Estimated by a model fitted to DFT

- β-Ga2O3, Ge on Ga's site next to interstitial Ga: ML-predicted HSE06 binding energy (positive if they attract) (between neutral defects) 0.22 eV
- hexagonal GaN, extra C atom between lattice sites immediately neighbouring substitutional Fe on the Ga site: ML-estimated HSE06 equilibrium binding energy at mid-gap 0.82 eV
- 4H-SiC, nearest-neighbor pair of substitutional Sn on the C sublattice and a Mg atom occupying a Si site: ML-estimated HSE06 charge-conserving binding energy for Mg_Si(+1) + Sn_C(+2) → Mg_Si–Sn_C(+3) 2.18 eV
- alpha-Al2O3 (R-3c), Sn at a site normally held by Al with the C_O substitutional defect as its nearest neighbour: ML-HSE06 energy lowering upon pairing, C_O(+3) + Sn_Al(+1) → C_O–Sn_Al(+4) -0.86 eV
- monoclinic HfO2, Ca_Hf-Mo_Hf pair: ML-HSE06 binding energy (positive if they attract) (Ca_Hf(0) + Mo_Hf(+2) → Ca_Hf–Mo_Hf(+2)) 0.19 eV